Provenance: each value below was estimated by a machine-learned model emulating the named method, and none was calculated or measured. Some random noise has been added.

The interface segregation energy (lowest-energy interface site minus semiconductor bulk site) for Cr at an interstitial site at the boundary between Si(111) and a film of NbAl3 (D022) (remark: an idealized interface), according to ML-predicted r2SCAN, is about -2.1 eV.
[ML-predicted r2SCAN] The segregation energy for Li at an interstitial site placed at the W-on-Si(001) interface (remark: an idealized interface) is -1.0 eV.
The ML-predicted HSE06 data give the binding energy (neutral pair relative to its separate neutral parts, positive if bound) for the nearest-neighbour configuration of an extra Ta atom between lattice sites and Au on the Si sublattice in SiGe (F-43m) as about 1.5 eV.
Note on Cd(0001)/B-ended aluminium diboride-type ScB2(11-21) with 13.1 atoms of S per square nanometre between film and substrate (remark: this method has passed no lab check, and failed one on pairs that react): separation energy per unit area (after relaxation, impurity kept on the side that minimizes the energy) with ML-predicted r2SCAN+rVV10 is 0.7 J/m2.
If ML-predicted HSE06 is used for the 1NN complex of the Ru-on-Si substitution with As occupying one C site in 3C-SiC, the resulting pair binding energy (energy of the isolated neutral defects minus that of the neutral pair) is about 2.3 eV.
Modelling a vacancy left by a missing Zr atom and Pd at a site normally held by Hf on neighbouring sites in Hf0.5Zr0.5O2 in hafnia's polar orthorhombic form, with Hf and Zr in alternate (001) planes (remark: all defects neutral) with ML-predicted HSE06, one finds that the binding energy is 0.56 eV.
The neutral-pair binding energy (positive when the pair is more stable than its separate neutral parts) obtained with ML-predicted HSE06 for the first-neighbour pair formed by one Cd atom in place of a host Si atom and substitutional Cd on the Ge site in SiGe is 1.3 eV.
For interstitial Mn captured by a single Si vacancy in SiGe, ordered as zinc blende (the real alloy is random) (remark: all defects neutral), ML-predicted HSE06 gives the pairwise binding energy as 3.3 eV.
Property: separation energy per unit area (after relaxation, impurity kept on the side that minimizes the energy); system: Au(001) deposited over Cl at an areal density of 13.0 nm^-2 on Nb2C(01-12) (anti-CdI2 structure) (remark: this method has passed no lab check, and failed one on pairs that react); ML-predicted r2SCAN+rVV10 value: 0.6 J/m2.
